Values estimated by a neural network for materials that may not exist (not calculations)

ML-r2SCAN+rVV10 run on SSe3Sn2 (space group No. 5) finished: effective mass of electrons = 0.33 mₑ
ML-r2SCAN+rVV10 run on Te5O4F22 (space group I41/a) finished: effective mass of electrons = 0.98 mₑ
ML-r2SCAN+rVV10 run on Co3Mn2Rb2S12Zr3 (space group No. 36) finished: effective mass of electrons = 4.1 mₑ
ML-r2SCAN+U run on CaNiO5Te (space group No. 14) finished: effective mass of electrons = 0.50 mₑ
ML-r2SCAN+rVV10 run on CsNaSe3Zr (space group No. 63) finished: effective mass of electrons = 0.75 mₑ
ML-r2SCAN+rVV10 run on As4BiS9Sc8Y (space group No. 2) finished: effective mass of electrons = 0.48 mₑ
ML-r2SCAN run on BBrCa2N2 (space group No. 11) finished: effective mass of electrons = 0.46 mₑ
ML-r2SCAN run on F9Ga3Hf (space group No. 9) finished: effective mass of electrons = 1.66 mₑ